Surrogate-model predictions

Q: What does ML-HSE06 hybrid DFT give for a defect pair of a Fe interstitial and a N atom occupying a Se lattice site in ZnSe?
A: The pair binding energy for neutral defects (positive = bound) is 2.45 eV.

Task: estimate the ML-HSE06 hybrid DFT result for a defect pair of a Cu interstitial and an O-on-Hf antisite in ordered Hf0.5Zr0.5O2 in Pc (ordered alloy) (remark: shallow levels aren't counted).
Answer: trap depth E_c − E_t (−/2−) 1.64 eV

Task: estimate the ML-estimated HSE06 hybrid DFT result for Na on Si's site next to P on Si's site in HfSiO4 in I41/amd (remark: shallow levels aren't counted).
Answer: trap level E_t − E_v (+/0) 1.29 eV

Task: estimate the surrogate HSE06 hybrid DFT result for C on O's site next to Ti on Sn's site in rutile SnO2 in P42/mnm.
Answer: pair binding energy for n-type limit, E_F = E_c (positive = bound) -0.1 eV

Q: What does ML-predicted HSE06 hybrid DFT give for a defect pair of a Zr monovacancy and a Ga atom occupying a Zr lattice site in monoclinic ZrO2 (remark: shallow levels aren't counted)?
A: The trap level E_t − E_v (3−/5−) is 2.34 eV.

Q: What does surrogate HSE06 hybrid DFT give for a defect pair of a Re atom occupying a Si lattice site and a P atom occupying a Si lattice site in zincblende Si0.5Ge0.5 (ordered alloy)?
A: The pair binding energy for (P_Si-Re_Si)⁺ from P_Si⁺ + Re_Si⁰ (positive = bound) is 0.11 eV.

Q: What does surrogate r2SCAN meta-GGA give for interstitial Cr diffusion in anatase TiO2 in I41/amd (4+ charge state)?
A: The migration barrier is 1.26 eV.

Q: What does surrogate HSE06 hybrid DFT give for a defect pair of a F interstitial and a Li atom occupying a Ga lattice site in beta-Ga2O3 in C2/m?
A: The pair binding energy for neutral defects (positive = bound) is 1.58 eV.

Task: estimate the ML-estimated HSE06 hybrid DFT result for a defect pair of a Mg atom occupying an Al lattice site and a Li atom occupying an Al lattice site in theta-Al2O3 in C2/m.
Answer: pair binding energy for p-type limit, E_F = E_v (positive = bound) 0.52 eV

Task: estimate the ML-predicted HSE06 hybrid DFT result for a defect pair of a Fe interstitial and a Mg substitutional in Si.
Answer: pair binding energy for (Mg_Si-Fe_i)⁻ from Mg_Si²⁻ + Fe_i⁺ (positive = bound) 1.33 eV

Q: What does surrogate HSE06 hybrid DFT give for Ga on Zn's site next to K on Ga's site in InGaZnO4 in P2/m (an ordered alloy) (remark: shallow levels aren't counted)?
A: The trap depth E_c − E_t (2+/+) is 2.89 eV.

Task: estimate the estimated HSE06 hybrid DFT result for a defect pair of a H interstitial and a F atom occupying a S lattice site in zincblende ZnS (remark: shallow levels aren't counted).
Answer: trap depth E_c − E_t (2+/0) 1.98 eV